{"compound": "CoB42Mo10Ru10", "space_group": "Immm", "method": "ML-HSE06", "predicted band gap [eV]": 0.00}
{"compound": "Rh2P/BeTe(001) Schottky contact", "method": "ML-r2SCAN with HSE06 band edges", "remark": "this method failed a lab check", "Schottky barrier to the conduction band [eV]": 2.04}